Q: What does ML-HSE06 + spin-orbit coupling give for the InGaAs (In fraction 0.875)/AlGaSb (Al fraction 0.375) heterojunction, (110) orientation, at the in-plane lattice constant of InAs (remark: this method failed a lab check)?
A: The electron barrier from the first layer into the second is 1.26 eV.